# Output of a DFT surrogate for possibly hypothetical materials (not simulated directly)

ML-r²SCAN+rVV10 run on In31RhTe16S32 in #8, temp. 300 K finished: thermal diffusivity of the lattice = 1.08 mm²/s
ML-r²SCAN+rVV10 run on HfSe3 in Cmcm, at 300 K finished: thermal diffusivity of the lattice = 3.16 mm²/s
ML-DFT-r2SCAN run on CaInAlSe4 in #63, temp. 300 K finished: thermal diffusivity of the lattice = 2.22 mm²/s
ML-r²SCAN+rVV10 run on PtBr2Cl2 in Cmmm, at 300 K finished: thermal diffusivity of the lattice = 2.21 mm²/s
ML-r²SCAN+rVV10 run on Au2HgSiTe3Se in #8, temp. 300 K finished: thermal diffusivity of the lattice = 0.329 mm²/s
ML-DFT-r2SCAN run on SrZn2Sb2 in #164, temp. 300 K finished: thermal diffusivity of the lattice = 2.37 mm²/s
ML-DFT-r2SCAN run on kesterite Cu2MnGeS4, temp. 300 K finished: thermal diffusivity of the lattice = 3.07 mm²/s
ML-DFT-r2SCAN run on CaZrN2 in #166, temp. 300 K finished: thermal diffusivity of the lattice = 5.2 mm²/s
ML-r²SCAN+rVV10 run on CuTeSeF in #14, temp. 300 K finished: thermal diffusivity of the lattice = 0.79 mm²/s
ML-DFT-r2SCAN run on BaMg2V2O8 in #142, temp. 300 K finished: thermal diffusivity of the lattice = 1.15 mm²/s
ML-DFT-r2SCAN run on CaGeBr6 in #15, temp. 300 K finished: thermal diffusivity of the lattice = 0.40 mm²/s
ML-DFT-r2SCAN run on HfAgSnIO7 in #1, temp. 300 K finished: thermal diffusivity of the lattice = 1.01 mm²/s
ML-DFT-r2SCAN run on HgGaSbS4 in #74, temp. 300 K finished: thermal diffusivity of the lattice = 0.66 mm²/s
ML-DFT-r2SCAN run on Mn2AlCr3S8 in #166, temp. 300 K finished: thermal diffusivity of the lattice = 8.4 mm²/s
ML-r²SCAN+rVV10 run on Ra2Ga2Se5 in #61, temp. 300 K finished: thermal diffusivity of the lattice = 0.56 mm²/s
ML-r²SCAN+rVV10 run on AcLa3Ag3S8 in #113, temp. 300 K finished: thermal diffusivity of the lattice = 0.57 mm²/s
ML-DFT-r2SCAN run on Be3ZrF10 in #63, temp. 300 K finished: thermal diffusivity of the lattice = 0.89 mm²/s
ML-DFT-r2SCAN run on Ti2IrCuGe2 in #122, temp. 300 K finished: thermal diffusivity of the lattice = 5.2 mm²/s
ML-r²SCAN+U run on HgNiO3 in #148, temp. 300 K finished: thermal diffusivity of the lattice = 2.83 mm²/s
ML-r²SCAN+rVV10 run on K2SnSe3 in P-1, at 300 K finished: thermal diffusivity of the lattice = 0.48 mm²/s
ML-DFT-r2SCAN run on CuGaCr4Se8 in #216, temp. 300 K finished: thermal diffusivity of the lattice = 5.5 mm²/s
ML-DFT-r2SCAN run on HfF4 (hafnium fluoride) in #14, temp. 300 K finished: thermal diffusivity of the lattice = 1.49 mm²/s
ML-r²SCAN+rVV10 run on GaAlTeS in #160, temp. 300 K finished: thermal diffusivity of the lattice = 9.9 mm²/s
ML-r²SCAN+U run on Sr3MnGe2As6O24 in #2, temp. 300 K finished: thermal diffusivity of the lattice = 0.71 mm²/s
ML-DFT-r2SCAN run on Ca2LuNbO6 in P21/c, at 300 K finished: thermal diffusivity of the lattice = 1.26 mm²/s
ML-DFT-r2SCAN run on Tm2MgS4 in #62, temp. 300 K finished: thermal diffusivity of the lattice = 2.82 mm²/s
ML-DFT-r2SCAN run on HgGa4P4Te in #160, temp. 300 K finished: thermal diffusivity of the lattice = 2.50 mm²/s
ML-DFT-r2SCAN run on YScNpO6 in #4, temp. 300 K finished: thermal diffusivity of the lattice = 2.07 mm²/s
ML-DFT-r2SCAN run on BeB2Te4 in #66, temp. 300 K finished: thermal diffusivity of the lattice = 12.7 mm²/s
ML-DFT-r2SCAN run on Ag2Mg2SeO6 in #12, temp. 300 K finished: thermal diffusivity of the lattice = 6.1 mm²/s
ML-DFT-r2SCAN run on SrAsB in Pm, at 300 K finished: thermal diffusivity of the lattice = 3.45 mm²/s
ML-DFT-r2SCAN run on Ta2RuPtSn2 in #122, temp. 300 K finished: thermal diffusivity of the lattice = 6.1 mm²/s